Surrogate-model predictions

| compound | functional | remark | interface separation energy [J/m²] |
|---|---|---|---|
| Pm-3m Sc3InN(100) on P-62m TaN(11-20) | estimated r2SCAN+rVV10 | - | 3.3 |
| Pd(100)/ZnSe(110) | estimated r2SCAN+rVV10 | this method failed a lab check: work of separation | 1.9 |
| R-3m PtCoO2(0001) on I4/mmm Pa(110) | estimated r2SCAN+rVV10 | - | 7.1 |
| Im-3m Mo(111) on Pm-3m TiRe(111) | estimated r2SCAN+rVV10 | - | 8.1 |
| Pm-3m MgAu(100) on I4/mmm Ba2ZrO4(001) | estimated r2SCAN+rVV10 | this method failed a lab check: work of separation | 1 |
| bcc W(111)/BaSiO3(001) | estimated r2SCAN+rVV10 | this method failed a lab check: work of separation | 1.2 |
| Pd(100)/Mo3B2(100) | estimated r2SCAN+rVV10 | - | 4.7 |
| C2/m TaSb2(001) on P42/mnm V8N(100) | estimated r2SCAN+rVV10 | - | 4.2 |